BaCaSb2Sr (Cmc2_1, no. 36) was studied in ML-r²SCAN+rVV10, where its phonon free energy at 200 K equals -19.6 meV per atom.

SiCuSeS (P3m1) was studied in ML-r²SCAN with spin–orbit coupling, where its energy separation of the spin-split valence bands equals 0.13 meV.

CaLaZn11 (P6_3/m, no. 176) was studied in ML-r2SCAN, where its solar absorptance at zero transmittance equals 29.9 %.

Within ML-r2SCAN, Al11Cu2Ir3SrZn22 (C2/m, no. 12) is found to have a 550 nm reflectance of 63.7 %.

Ba2ScCrS5 (Cmc21) was studied in ML-r²SCAN+rVV10, where its average elastic wave velocity vm equals 2.87 km s⁻¹.

trigonal La2O3(0001) with a Ni3P(100) overlayer was studied in ML-r²SCAN+rVV10 with HSE06 band edges (remark: this method failed a lab check), where its EF − Ev at the interface equals 3.05 eV.

As6Si2Sr5 (Pbam, no. 55) was studied in ML-r2SCAN, where its lateral contraction ratio ν equals 0.245.

Within ML-r²SCAN+rVV10 with HSE06 band edges, Fm-3m SrF2(110) on Fd-3m Si(111) is found to have a conduction band offset (SrF2 relative to Si) of 2.17 eV.